Machine-learning estimates, not calculations

{"formula": "monoclinic ZrO2", "case": "Sb interstitial [+1]", "xc": "ML-estimated r2SCAN", "activation energy for migration [eV]": 2.36}
{"formula": "SiC", "sg": "P63mc", "case": "S_Si-V_Si pair with charge 0, 4H", "xc": "surrogate HSE06", "rate-limiting migration barrier [eV]": 5.5}